# Values estimated by a neural network for known or invented materials

## Ca2Nd2MgSn5O14 (space group C2/m)
ML-r²SCAN shifted to the HSE06 gap results
refractive index at 589 nm: 2.23

## C5H5Br2N3 (space group Pbcn)
ML-r²SCAN+rVV10 shifted to the HSE06 gap results
refractive index at 589 nm: 1.90

## Au6GeMoSe8 (space group P6_3mc)
ML-r²SCAN shifted to the HSE06 gap results
refractive index at 589 nm: 3.63

## Rb2AsAuO4 (space group Amm2)
ML-r²SCAN shifted to the HSE06 gap results
refractive index at 589 nm: 1.78

## ordered K1.5Rb0.5HfO3 (space group C2/m)
ML-r²SCAN shifted to the HSE06 gap results
refractive index at 589 nm: 1.83

## Ba2Ag3HgRh3F18 (space group P312)
ML-r²SCAN shifted to the HSE06 gap+SOC results
refractive index at 589 nm: 1.76

## ordered RbMg0.5Zn0.5Bi (space group P-4m2)
ML-r²SCAN+rVV10 shifted to the HSE06 gap results
refractive index at 589 nm: 3.78

## Cs3Sn2F7 (space group I4/mmm)
ML-r²SCAN shifted to the HSE06 gap results
refractive index at 589 nm: 1.81

## Rh3Se3Br2Cl (space group C2/m)
ML-r²SCAN+rVV10 shifted to the HSE06 gap results
refractive index at 589 nm: 4.03

## Cs2RuCl5F (space group I4mm)
ML-r²SCAN+rVV10 shifted to the HSE06 gap results
refractive index at 589 nm: 1.88

## NaCa2ScCl8 (space group P2/m)
ML-r²SCAN+rVV10 shifted to the HSE06 gap results
refractive index at 589 nm: 1.72

## Ba2TiSe5 (space group P2_1/c)
ML-r²SCAN+rVV10 shifted to the HSE06 gap results
refractive index at 589 nm: 3.05

## C4H6N6O3 (space group C2/c)
ML-r²SCAN+rVV10 shifted to the HSE06 gap results
refractive index at 589 nm: 1.85

## NdO2 (space group C2/c)
ML-r²SCAN shifted to the HSE06 gap results
refractive index at 589 nm: 1.99

## PbBaSnF6 (space group P2_1/c)
ML-r²SCAN+U shifted to the HSE06 gap results
refractive index at 589 nm: 1.77

## BrCl5 (space group Cmc2_1)
ML-r²SCAN+rVV10 shifted to the HSE06 gap results
refractive index at 589 nm: 2.30

## GdIn3O6 (space group Pcca)
ML-r²SCAN shifted to the HSE06 gap results
refractive index at 589 nm: 2.09

## K2Na8AgAs4S3I11 (space group Cmce)
ML-r²SCAN+rVV10 shifted to the HSE06 gap results
refractive index at 589 nm: 2.28

## Ba2BiUS6 (space group C2/m)
ML-r²SCAN shifted to the HSE06 gap+SOC results
refractive index at 589 nm: 3.19

## ordered TlMg0.5Hg0.5F3 (space group Fm-3m)
ML-r²SCAN shifted to the HSE06 gap results
refractive index at 589 nm: 1.84

## YInGa2Br6 (space group R3)
ML-r²SCAN shifted to the HSE06 gap+SOC results
refractive index at 589 nm: 2.21

## Dy4B4O11F2 (space group C2/c)
ML-r²SCAN shifted to the HSE06 gap results
refractive index at 589 nm: 1.81

## InZr2F11 (space group P2/m)
ML-r²SCAN shifted to the HSE06 gap results
refractive index at 589 nm: 1.52

## C14H13AgF6N5P (space group P-1)
ML-r²SCAN+rVV10 shifted to the HSE06 gap results
refractive index at 589 nm: 1.85